Estimated by a model fitted to DFT

| Compound | Functional | Remark | Result |
|---|---|---|---|
| Au(001) bonded to Ga2O3(11−20) (corundum structure) | ML-r2SCAN+rVV10 | this method failed a lab check: a work of adhesion's change between two substrates | interfacial cleavage energy 0.88 J m-2 |
| fcc Rh(110)/orthorhombic GeSe(100) | ML-r2SCAN+rVV10 | this method failed a lab check: work of separation | work of separation (WoS) 3.01 J m-2 |
| tetragonal Cu2S(101)/cubic BeSe(100) | ML-r2SCAN+rVV10 | - | work of separation (WoS) 0.63 J m-2 |
| Ni(111) bonded to HfSi2(101) (C49 type) | ML-r2SCAN+rVV10 | this method has passed no lab check, and failed one on pairs that react | interfacial cleavage energy 4.06 J m-2 |
| Fm-3m Cu(111) on I4/mmm SrO2(001) | ML-r2SCAN+rVV10 | this method failed a lab check: work of separation | work of separation (WoS) 0.77 J m-2 |
| P42/mnm MoO2(100) on I4/mcm Ba3SiO5(110) | ML-r2SCAN+rVV10 | this method failed a lab check: work of separation | work of separation (WoS) 1.6 J m-2 |
| hexagonal Ti5Si3(0001)/rock-salt InTe(111) | ML-r2SCAN+rVV10 | - | work of separation (WoS) 2.64 J m-2 |
| A15 Nb3Au(100)/orthorhombic BaZnOS(010) | ML-r2SCAN+rVV10 | this method failed a lab check: work of separation | work of separation (WoS) 1.22 J m-2 |
| hexagonal C(0001)/hexagonal YCu5(11-21) | ML-r2SCAN+rVV10 | - | work of separation (WoS) 0.76 J m-2 |
| Pm-3n Nb3Te(100) on P4/mbm Hf3Ge2(100) | ML-r2SCAN+rVV10 | - | work of separation (WoS) 3.96 J m-2 |
| orthorhombic Fe3C(110)/cubic RuAl(110) | ML-r2SCAN+rVV10 | - | work of separation (WoS) 3.86 J m-2 |
| Fm-3m PbSe(100) on R3m Ga3PO7(11-20) | ML-r2SCAN+rVV10 | - | work of separation (WoS) 1.58 J m-2 |
| cubic ScB12(110)/tetragonal Zr3GeO8(001) | ML-r2SCAN+rVV10 | this method failed a lab check: work of separation | work of separation (WoS) 2.58 J m-2 |
| tetragonal TaO2(100)/cubic Nb3Sn(111) | ML-r2SCAN+rVV10 | - | work of separation (WoS) 2.04 J m-2 |
| rocksaline MgMoN2(10-12)/cubic AlAs(100) | ML-r2SCAN+rVV10 | - | work of separation (WoS) 1.83 J m-2 |
| I4/mcm Co2B(110) on P3221 CaIr2P2(10-10) | ML-r2SCAN+rVV10 | this method failed a lab check: work of separation | work of separation (WoS) 2.74 J m-2 |
| cubic LaZn(110)/tetragonal CuGaS2(110) | ML-r2SCAN+rVV10 | this method failed a lab check: work of separation | work of separation (WoS) 1.9 J m-2 |
| R3m GeTe(11-20) on Pbcn MgTe2O5(110) | ML-r2SCAN+rVV10 | - | work of separation (WoS) 0.39 J m-2 |
| cubic NdSe(100)/orthorhombic PdGe(111) | ML-r2SCAN+rVV10 | - | work of separation (WoS) 1.83 J m-2 |
| tetragonal Ta2Ni(110)/β-Ta2N(10-10) | ML-r2SCAN+rVV10 | - | work of separation (WoS) 4.81 J m-2 |
| hexagonal ZrB2(0001)/orthorhombic SrRuO3(100) | ML-r2SCAN+rVV10 | - | work of separation (WoS) 4.03 J m-2 |
| K(110) bonded to LaPO4(001) (monazite type) | ML-r2SCAN+rVV10 | this method failed a lab check: a work of adhesion's change between two substrates | interfacial cleavage energy 0.61 J m-2 |
| L12 HfIr3(100)/tetragonal Ni3P(110) | ML-r2SCAN+rVV10 | - | work of separation (WoS) 3.99 J m-2 |
| bcc Nb(111)/tetragonal MnIr(110) | ML-r2SCAN+rVV10 | - | work of separation (WoS) 4.39 J m-2 |